Machine-learning estimates, not calculations

Si, complex of a substitutional Ag dopant and an interstitial vanadium atom by ML-DFT-HSE06 → pair binding energy (Ag(Si) (q = -1) + vanadium(i) (q = 0) ⇌ (Ag(Si)-vanadium(i)) (q = -1), isolated defects minus complex) 1.91 eV
4H-SiC in P63mc, complex of phosphorus at a silicon site and the carbon vacancy by estimated HSE06 (remark: shallow levels aren't counted) → distance of the +1/0 level below the conduction band 1.26 eV
monoclinic HfO2, Al on Hf's site next to interstitial N by estimated HSE06 → pair binding energy for a Fermi level at the host's own trapped hole's level 2.31 eV
α-Al2O3, one K atom in an interstitial position immediately neighbouring Li on the Al sublattice by ML-HSE06 → binding energy (positive if they attract) (Li_Al(-1) + K_i(+1) → Li_Al–K_i(0)) 1.2 eV